Estimates for ideal, clean interfaces

Q: What does estimated r2SCAN+rVV10 give for P63/mcm Y5Si3(0001) on R-3m Sb(0001)?
A: The work of separation W$_{sep}$ is 1.6 J/m^2.

Task: estimate the estimated r2SCAN+rVV10 result for the praseodymium bromide (10$\bar{1}$0) [P6$_{3}$/m]/beryllium carbide (111) [Fm$\bar{3}$m] interface.
Answer: work of separation W$_{sep}$ 0.2 J/m^2

Task: estimate the estimated r2SCAN+rVV10 result for the hafnium oxide (001) [P4$_{2}$/nmc]/rubidium chloride (100) [Fm$\bar{3}$m] interface.
Answer: work of separation W$_{sep}$ 0.3 J/m^2

Task: estimate the estimated r2SCAN+rVV10 result for the HoTl(110) [Pm$\bar{3}$m]/cadmium selenide (10$\bar{1}$0) [P6$_{3}$mc] interface (remark: this method failed a lab check: work of separation).
Answer: work of separation W$_{sep}$ 1.2 J/m^2

Q: What does estimated r2SCAN+rVV10 give for the tantalum monoboride (111) [Cmcm]/SiC$_{2}$N$_{4}$(111) [Pn$\bar{3}$m] interface (remark: this method failed a lab check: work of separation)?
A: The work of separation W$_{sep}$ is 1.7 J/m^2.

Q: What does estimated r2SCAN+rVV10 give for the arsenic(0001) [R$\bar{3}$m]/rhodium monotelluride (10$\bar{1}$0) [P6$_{3}$/mmc] interface?
A: The work of separation W$_{sep}$ is 0.4 J/m^2.

Q: What does estimated r2SCAN+rVV10 give for the MgAu(111) [Pm$\bar{3}$m]/BST50(110) [I4mm] [perovskite (100)] interface (remark: this method failed a lab check: work of separation)?
A: The work of separation W$_{sep}$ is 1.7 J/m^2.

Q: What does estimated r2SCAN+rVV10 give for the Ti$_{2}$InN(0001) [P6$_{3}$/mmc]/titanium(0001) [P6$_{3}$/mmc] interface?
A: The work of separation W$_{sep}$ is 4.5 J/m^2.

Q: What does estimated r2SCAN+rVV10 give for the tantalum(110) [Im$\bar{3}$m]/ScNi$_{2}$(100) [Fd$\bar{3}$m] interface?
A: The work of separation W$_{sep}$ is 4.3 J/m^2.

Task: estimate the estimated r2SCAN+rVV10 result for the tungsten ditelluride (001) [Pmn2$_{1}$]/Cr$_{3}$C(001) [Pnma] interface.
Answer: work of separation W$_{sep}$ 1.9 J/m^2

Q: What does estimated r2SCAN+rVV10 give for the tantalum triselenide (001) [P2$_{1}$/m]/Hf$_{3}$Ge$_{2}$(110) [P4/mbm] interface?
A: The work of separation W$_{sep}$ is 2.6 J/m^2.

Task: estimate the estimated r2SCAN+rVV10 result for the calcium bromide (110) [Pnnm]/calcium metaniobate (100) [Pbcn] interface.
Answer: work of separation W$_{sep}$ 0.3 J/m^2

Task: estimate the estimated r2SCAN+rVV10 result for the SrCaGe(001) [Pnma]/distrontium silicide (010) [Pnma] interface.
Answer: work of separation W$_{sep}$ 1 J/m^2

Task: estimate the estimated r2SCAN+rVV10 result for platinum(111) bonded to zirconium carbide (001) (remark: this method has passed no lab check, and failed one on pairs that react).
Answer: work of separation W$_{sep}$ 3.4 J/m^2

Task: estimate the estimated r2SCAN+rVV10 result for I4/mcm Mo2B(101) on Cmcm SrSn(010).
Answer: work of separation W$_{sep}$ 1.6 J/m^2

Task: estimate the estimated r2SCAN+rVV10 result for the zirconium nitride (100) [Fm$\bar{3}$m]/trititanium aluminide (10$\bar{1}$0) [P6$_{3}$/mmc] interface.
Answer: work of separation W$_{sep}$ 2.8 J/m^2